Machine-learning estimates, not calculations

When a Ca2SiO4 (010) (Pnma)/CaPdF6 (01-12) (R-3) stack is calculated with ML-predicted r2SCAN+rVV10, the interface separation energy is 1.26 J m-2.

When an AlB2 (0001) (P6/mmm)/PrH2 (110) (Fm-3m) stack is calculated with ML-predicted r2SCAN+rVV10, the interface separation energy is 2.06 J m-2.